Crystal  Symmetry  Functional  Result
MnRuPtNb  No. 216  ML-r2SCAN meta-GGA  formation energy -0.43 eV/atom
V3Pt on GaN(0001)  -  ML-r2SCAN meta-GGA  interface energy per unit area 1.19 J/m²